GeTe₂O₈(114̄) surface in P1̄, no. 2 / ML-DFT (r2SCAN) / surface formation energy: 1.09 J m-2